Formula, Space group, Case, Theory, Surface formation energy [J/m2]
Ta3O4, Cmmm, (0 1 0) facet, ML-DFT (r2SCAN), 1.04
ScIr5, P6/mmm, (10-10) facet, ML-DFT (r2SCAN), 2.11
RbTaMoO6, Imma, (211) surface, ML-DFT (r2SCAN), 0.83
TbGaO3, P6_3cm, (21-30) facet, ML-DFT (r2SCAN), 1.06